Surrogate-model predictions

wurtzite GaN [P63mc], Cd-on-Ga substitution and the Cl_N substitutional defect side by side
functional: ML-predicted HSE06
binding energy in the neutral charge state: 3.79 eV

diamond cubic Si [Fd-3m], F on Si's site next to interstitial Li
functional: ML-predicted HSE06
remark: shallow levels aren't counted
E(+2/+1) − E_VBM: 0.32 eV

wurtzite AlN, interstitial Be next to interstitial N
functional: ML-HSE06
binding energy (positive if they attract) (Be_i(+2) + N_i(0) → Be_i–N_i(+2)): 1 eV

α-quartz SiO2, single Be atom replacing Si adjacent to a single O interstitial
functional: surrogate HSE06
binding energy of the pair in charge state -2: 0.65 eV

ZrO2, interstitial Co atom, q = +1, monoclinic
functional: ML-r2SCAN
migration barrier: 2.85 eV

polar orthorhombic HfO2, complex of La in place of one Hf atom and S replacing an O atom
functional: ML-estimated HSE06
remark: shallow levels aren't counted
+1/-1 thermodynamic level below the CBM: 3.81 eV

θ-Al2O3 [C2/m], Sr on the Al sublattice and the Cu_i defect side by side
functional: ML-estimated HSE06
binding energy, neutral complex from neutral partners: 6 eV

4H-SiC, single Al atom replacing Si paired with the Be_C substitutional defect at nearest-neighbour distance
functional: surrogate HSE06
remark: shallow levels aren't counted
transition level above valence band (-1/-2): 1.77 eV

Si3N4, C_N–V_N complex, q = 0, β-phase
functional: ML-predicted r2SCAN
migration barrier: 5 eV

InGaZnO4 [P2/m], substitutional Al on the Ga sublattice paired with a Ga_Zn substitution, an ordered alloy
functional: ML-predicted HSE06
pair binding energy for a Fermi level at mid-gap: 0.02 eV

C54 TiSi2, H_Ti with a neighbouring V_Ti
functional: ML-predicted r2SCAN
diffusion barrier: 2.82 eV

2H-MoS2 [P63/mmc], nearest-neighbor pair of a Na interstitial and substitutional O on the S sublattice
functional: estimated HSE06
binding energy for O_S(0) + Na_i(+1) → O_S–Na_i(+1): 0.1 eV